Values estimated by a neural network for known or invented materials (not calculations)

Calculations on cubic Sr<sub>32</sub>Se<sub>31</sub> (space group Pm-3m) with ML-r2SCAN meta-GGA yield a shear modulus G of 28 GPa.

With ML-r2SCAN+rVV10, we obtain for a neutral oxygen vacancy defect in monoclinic Au<sub>2</sub>NaKO<sub>4</sub> (space group C2/m) (under oxygen-rich conditions) a formation enthalpy of 2.1 eV.